formula, space group, theory, result
Sr2Hg2TeSe3, No. 5, ML-r2SCAN+rVV10 and r2SCAN, maximum polar-mode LO frequency ωLO 213 1/cm
Mg3ScFe20, No. 187, ML-r2SCAN, unscreened Drude plasma frequency ħω_p 3.62 eV
Au5In2Ge2, C2/m, ML-r2SCAN, V/N 21.0 Å³/atom
Cs3In2UCl9, No. 164, ML-r2SCAN+U, ΔE to next VB (same spin) 0.091 eV
Hf11VO24, No. 25, ML-r2SCAN+U shifted to the HSE06 gap, birefringence at a wavelength of 589 nm 0.097
Bi2Se2S, No. 62, ML-r2SCAN+rVV10, universal elastic anisotropy (AU) 1.69
Fm-3m CdF2(110) on Fm-3m Ba2MgWO6(110), -, ML-r2SCAN+rVV10 with HSE06 band edges, conduction band step from Ba2MgWO6 to CdF2 -1.63 eV
Pr2NiGe3, No. 191, ML-r2SCAN, smallest principal value of unscreened ħω_p 2.88 eV
Mn2Mo3, I4/mmm, ML-r2SCAN, C13 102 GPa
Eu2Sc2NiGe, No. 160, ML-r2SCAN, universal elastic anisotropy (AU) 0.59
Sn3P2Hf3O12, No. 230, ML-r2SCAN+U, estimated band gap volume deformation potential 3.10 eV
TlCrP2Se4S3, No. 5, ML-r2SCAN+rVV10, ΔE to next VB (same spin) 0.054 eV